Properties predicted by machine learning for real and hypothetical materials:

Formula; Symmetry; Case; Theory; Remark; Result
Sn3Pd2; R-3; (11-26) surface; ML-DFT (r2SCAN); -; electron work function 4.40 eV
orthorhombic Tl(H2)(SH); Pmc2_1; (100) surface, from the bulk band edges; ML-r2SCAN+rVV10; -; valence band maximum below the vacuum level 5.35 eV
Pnma Pd3B(010)/I-42d CuGaSe2(101) contact; -; -; ML-r2SCAN+rVV10 with HSE06 band edges; this method failed a lab check; n-type Schottky barrier 0.65 eV
trigonal Y2MnNi3; P-3m1; -; ML-DFT (r2SCAN); -; mean linear CTE at 300 K 13.2 ×10⁻⁶ K⁻¹
Ca(001) on SiO2(0001) (quartz structure); -; -; ML-r2SCAN+rVV10; this method failed a lab check; W_sep 0.19 J m⁻²
orthorhombic Mg2TaN3 (110) surface; Cmc2_1; from the bulk band edges; ML-hybrid DFT (HSE06); -; valence band maximum below the vacuum level 5.28 eV
Nb4GeSe4; I4/mcm; (310) surface; ML-DFT-PBEsol; -; electron work function 5.36 eV
Y3Ag2Au; P4/mmm; (110) surface; ML-DFT (r2SCAN); -; surface energy per unit area 1.06 J m⁻²
melt-quenched amorphous (MgO)0.818(La2O3)0.066(SiO2)0.077(Y2O3)0.039; -; -; ML-DFT (r2SCAN); a learned potential made the glass; formation energy -2.99 eV atom⁻¹
Cu2Ta15O32; P-1; -; ML-DFT (r2SCAN); -; G 76 GPa
tetragonal Sr2GaO3Cl; P4/nmm; -; ML-hybrid DFT (HSE06); -; predicted VBM–CBM gap 4.14 eV
orthorhombic ordered Hg0.5Zn0.5Te (120) surface; Pmn2_1; from the bulk band edges; ML-hybrid DFT (HSE06); -; valence band maximum below the vacuum level 5.29 eV
Y5PbTe5; C2/m; -; ML-r2SCAN+rVV10; -; predicted VBM–CBM gap 0.00 eV
V3Ti3B8; Pmm2; -; ML-DFT (r2SCAN); -; G 248 GPa
trigonal Sn5Te4; P3m1; -; ML-DFT (r2SCAN); -; incompressibility 26.9 GPa
MgSnN2; I-42d; S on N's site; ML-hybrid DFT (HSE06); further charges may be stable; (+1/0) level relative to the valence band maximum 2.17 eV
hexagonal GdAg3 (11-20) surface; P6_3/mmc; -; ML-DFT (r2SCAN); -; electron work function 3.95 eV
orthorhombic CuCrNbSe4; Imma; -; ML-DFT (r2SCAN); -; Drude plasma energy ħΩ_p 1.85 eV
triclinic C10H17NO3S; P-1; neutral vacant O site, O-rich; ML-r2SCAN+rVV10; -; energy of formation 2.03 eV
CaTiO3(001)/Ni(001) interface; -; -; ML-r2SCAN+rVV10 with HSE06 band edges; -; n-type Schottky barrier 0.29 eV
monoclinic ScSiPTeF2; P2_1/c; -; ML-r2SCAN+rVV10; -; heat of formation -2.10 eV atom⁻¹
orthorhombic Ca2AgCu2 (112) surface; Immm; -; ML-DFT (r2SCAN); -; hydrogen adsorption energy calculated with the r²SCAN functional -0.50 eV
amorphous Si0.6Al0.4O1.54N0.17 on InP; -; -; ML-r2SCAN with hybrid band edges; "a learned potential made the glass; this method failed a lab check"; ΔEc (Si0.6Al0.4O1.54N0.17 minus InP) 3.92 eV
Hf3Ge2/GaAs(110) interface; -; -; ML-DFT (r2SCAN); -; specific interfacial energy 0.66 J m⁻²